Rough figures, taken from calculations and perturbed at random.

Evaluating the binding energy Eb (P_Si^+ + H_i^- -> (P_Si-H_i)^0, positive if bound) for the P_Si–H_i pair in α-quartz O2Si with approximate HSE gives 1.99 eV.
The entry for the indium–vacancy pair moving on the gallium sublattice in GaN (-3 charge state) records the approximate r²SCAN Em in the (0 0 1) plane as about 1.86 eV.
Entry for B_N in h-BN (P63/mmc): approximate r²SCAN acceptor level (0/-) above Ev = 2.32 eV.
For monolayer MoxW1−xTe2 (x = 0.75) stacked on monolayer HfS2 (remark: unreliable, as it has next to no gap), we find the approximate r²SCAN+rVV10 with HSE06 band edges conduction band offset Ec(top layer) − Ec(bottom layer) to be about 0.7 eV.
